Surrogate-model predictions

Crystal; Space group; Case; Functional; Remark; Result
HfO2; Pca2_1; Ti_Hf-Be_i pair; ML-HSE; -; binding energy Eb for Ti_Hf^{+} + Be_i^{2+} → (Ti_Hf-Be_i)^{3+} (> 0 is attractive) 0.26 eV
monoclinic ZrO2; P21/c; W on Zr's site next to interstitial H; surrogate HSE; shallow levels aren't counted; trap level Et − Ev (0/−) 4.4 eV
cubic GaAs; -; Na_Ga-K_i pair; estimated HSE; -; binding energy Eb for EF at the CBM (> 0 is attractive) 0.82 eV
α-quartz SiO2; P3221; C on Si's site next to Re on Si's site; surrogate HSE; shallow levels aren't counted; trap level Et − Ev (2+/+) 1.74 eV
diamond (C); -; B_C-Bi_C pair; estimated HSE; -; binding energy Eb for B_C^{-} + Bi_C^{0} → (B_C-Bi_C)^{-} (> 0 is attractive) 0.24 eV
β-Si3N4; -; Sn_Si-Ti_Si pair; ML-predicted HSE; shallow levels aren't counted; trap depth Ec − Et (0/−) 2.21 eV
bixbyite In2O3; Ia-3; S on O's site next to Si on In's site; ML-predicted HSE; -; binding energy Eb for neutral pair from neutral constituents (> 0 is attractive) 0.58 eV
SiC; P63mc; Mn migration by the vacancy mechanism, 4H, on Si's site, paired with a vacancy of Si, charge +1; ML-r²SCAN; -; migration barrier 5.07 eV
rutile (TiO2); -; Ta_Ti-C_i pair; estimated HSE; shallow levels aren't counted; trap level Et − Ev (+/0) 2.87 eV
BN; F-43m; Sc_B-v_N pair; estimated HSE; shallow levels aren't counted; trap level Et − Ev (3+/2+) 0.47 eV
HfZrO4; Pc; Te on O's site next to interstitial Be, an ordered alloy; ML-predicted HSE; shallow levels aren't counted; trap depth Ec − Et (4+/2+) 3.9 eV
β-Ga2O3; C2/m; C_Ga-v_Ga pair; estimated HSE; shallow levels aren't counted; trap level Et − Ev (−/2−) 1.88 eV
rhombohedral perovskite LaAlO3; -; B_La-C_Al pair; estimated HSE; shallow levels aren't counted; trap level Et − Ev (+/−) 4.09 eV
hexagonal GaN; -; As_N-Y_Ga pair; ML-estimated HSE; -; binding energy Eb for neutral pair from neutral constituents (> 0 is attractive) -0.37 eV
zinc-blende AlAs; F-43m; vacancy of As next to interstitial N; ML-predicted HSE; -; binding energy Eb for EF at the VBM (> 0 is attractive) 1.44 eV
zinc blende CdTe; F-43m; Hf_i migration, charge state +2; ML-r²SCAN; -; migration barrier 1.2 eV
ceria (CeO2); Fm-3m; Ta_Ce-Be_i pair; ML-estimated HSE; shallow levels aren't counted; trap level Et − Ev (3+/+) 2.89 eV
wurtzite AlN; P6_3mc; As_N-Li_i pair; ML-estimated HSE; shallow levels aren't counted; trap level Et − Ev (2+/+) 0.76 eV
diamond cubic Si; Fd-3m; interstitial Co next to interstitial Si; estimated HSE; -; binding energy Eb for Co_i^{0} + Si_i^{0} → (Co_i-Si_i)^{0} (> 0 is attractive) 1.56 eV
sapphire (Al2O3); -; Li_Al-O_Al pair; estimated HSE; shallow levels aren't counted; trap level Et − Ev (3−/4−) 5.74 eV
InGaZnO4; P2/m; Sr_Zn-H_i pair, alloy with ordered site occupancy; ML-predicted HSE; -; binding energy Eb for Sr_Zn^{0} + H_i^{+} → (Sr_Zn-H_i)^{+} (> 0 is attractive) 0.22 eV
zircon (ZrSiO4); -; Fe_Si-Mg_Si pair; ML-estimated HSE; -; binding energy Eb for Fe_Si^{0} + Mg_Si^{-} → (Fe_Si-Mg_Si)^{-} (> 0 is attractive) 0.75 eV
tetragonal rutile SnO2; -; Sr_Sn-Ti_Sn pair; estimated HSE; shallow levels aren't counted; trap depth Ec − Et (−/2−) 1.32 eV
fluorite-type NiSi2; Fm-3m; Si-vacancy-assisted migration of Si-site Ag; ML-estimated r²SCAN; -; migration barrier 1.89 eV